| Compound | Method | Barrier height ΦBn [eV] |
|---|---|---|
| Ru(0001) bonded to LiYF4(101) | ML-r2SCAN+rVV10 with HSE06 band edges | 4.27 |
| Li(110) bonded to rutile-structured TiO2(110) | ML-r2SCAN+rVV10 with HSE06 band edges | 0.25 |
| Rh(001) bonded to KTaO3(110) | ML-r2SCAN+rVV10 with HSE06 band edges | 0.15 |
| Tl(0001) bonded to SrO-terminated SrTiO3(001) | ML-r2SCAN+rVV10 with HSE06 band edges | 1.08 |